Machine-learning estimates, not calculations

We ran estimated r2SCAN+rVV10 on Fm-3m Pd(111) on P63/mmc Nb2AlC(0001) and found that its work of separation is 5.53 J/m².
When rhombohedral IrF3(10-11)/cubic SrTe(100) is calculated with estimated r2SCAN+rVV10, the work of separation is 1.51 J/m².
When Pm-3m NdZn(100) on Fm-3m Ag(110) is calculated with estimated r2SCAN+rVV10, the work of separation is 2.17 J/m².
When P-6m2 WC(10-10) on R-3m Sb(01-15) is calculated with estimated r2SCAN+rVV10, the work of separation is 1.59 J/m².
When cubic NiAl(110)/orthorhombic Zn2SnO4(010) [spinel (110)] is calculated with estimated r2SCAN+rVV10 (remark: this method failed a lab check: work of separation), the work of separation is 2.52 J/m².
We ran estimated r2SCAN+rVV10 on tetragonal ZnSnP2(110)/cubic CdS(110) and found that its work of separation is 1.42 J/m².
We ran estimated r2SCAN+rVV10 on β-Ta2N(11-2-1)/hexagonal WS2(0001) (remark: this method failed a lab check: work of separation) and found that its work of separation is 1.21 J/m².
When η′-Cu6Sn5(001)/tetragonal Pd4Se(110) is calculated with estimated r2SCAN+rVV10, the work of separation is 3.2 J/m².
When cubic Cs2PbCl6(110)/cubic CuI(110) is calculated with estimated r2SCAN+rVV10, the work of separation is 0.49 J/m².
When the NaTaO3(120) (orthorhombic perovskite structure)/Y(0001) interface is calculated with estimated r2SCAN+rVV10 (remark: this method failed a lab check: a work of adhesion's change between two substrates), the work of separation is 2.02 J/m².
We ran estimated r2SCAN+rVV10 on the GeO2(0001) (quartz structure)/Al(111) interface (remark: this method failed a lab check: a work of adhesion's change between two substrates) and found that its work of separation is 0.32 J/m².
We ran estimated r2SCAN+rVV10 on orthorhombic HfSi(001)/hexagonal Pt2B(0001) and found that its work of separation is 3.96 J/m².
When hexagonal ZrB2(0001)/tetragonal CdGeAs2(110) is calculated with estimated r2SCAN+rVV10 (remark: this method failed a lab check: work of separation), the work of separation is 2.94 J/m².
When orthorhombic CrB(010)/rhombohedral KErTe2(0001) is calculated with estimated r2SCAN+rVV10 (remark: this method failed a lab check: work of separation), the work of separation is 0.48 J/m².
When cubic Ir(111)/orthorhombic Ag2BaSnS4(100) is calculated with estimated r2SCAN+rVV10 (remark: this method failed a lab check: work of separation), the work of separation is 1.97 J/m².
We ran estimated r2SCAN+rVV10 on Fd-3m LiZn(100) on R32 Ni3S2(10-11) and found that its work of separation is 1.63 J/m².
We ran estimated r2SCAN+rVV10 on P-3m1 Ag2BaS2(10-11) on P63/mmc SrAgP(10-10) and found that its work of separation is 0.88 J/m².
When CuAu(101) on B-ended TaB2(0001) (aluminium diboride structure) is calculated with estimated r2SCAN+rVV10 (remark: this method has passed no lab check, and failed one on pairs that react), the work of separation is 2.5 J/m².
When cubic TmAu(100)/TiSi2(111) (Fddd) is calculated with estimated r2SCAN+rVV10, the work of separation is 2.95 J/m².
We ran estimated r2SCAN+rVV10 on R-3m CaCN2(01-12) on R-3 MnTiO3(0001) and found that its work of separation is 0.93 J/m².
When the KCl(001) (rock salt structure)/Bi(0001) interface is calculated with estimated r2SCAN+rVV10 (remark: this method failed a lab check: a work of adhesion's change between two substrates), the work of separation is 0.19 J/m².
We ran estimated r2SCAN+rVV10 on B2 TiTc(100)/rhombohedral KNdS2(10-14) (remark: this method failed a lab check: work of separation) and found that its work of separation is 1.75 J/m².
When cubic Ir(100)/tetragonal Ta2B(001) is calculated with estimated r2SCAN+rVV10, the work of separation is 6.57 J/m².
We ran estimated r2SCAN+rVV10 on cubic ZrRu(100)/cubic Fe(110) and found that its work of separation is 4.26 J/m².
We ran estimated r2SCAN+rVV10 on CuZn(110) on B-ended ScB2(11−21) (aluminium diboride structure) (remark: this method has passed no lab check, and failed one on pairs that react) and found that its work of separation is 3.2 J/m².
When C15 ScNi2(111)/cubic Ir(111) is calculated with estimated r2SCAN+rVV10, the work of separation is 5.18 J/m².
When the MgWO4(010) (wolframite structure)/Sc(0001) interface is calculated with estimated r2SCAN+rVV10 (remark: this method failed a lab check: a work of adhesion's change between two substrates), the work of separation is 2.79 J/m².
When tetragonal MoSi2(001)/rhombohedral Ni3C(10-14) is calculated with estimated r2SCAN+rVV10, the work of separation is 4.76 J/m².
We ran estimated r2SCAN+rVV10 on Sb(0001) on MgF2(101) (rutile structure) (remark: this method failed a lab check: a work of adhesion's change between two substrates) and found that its work of separation is 0.24 J/m².
When P63/mmc Ti2GaN(0001) on P63/mmc Co(0001) is calculated with estimated r2SCAN+rVV10, the work of separation is 5.34 J/m².
We ran estimated r2SCAN+rVV10 on cubic Yb(111)/cubic ZrC(100) and found that its work of separation is 1.98 J/m².
We ran estimated r2SCAN+rVV10 on rhombohedral PdCoO2(01-15)/trigonal SiO2(01-11) (remark: this method failed a lab check: work of separation) and found that its work of separation is 1.42 J/m².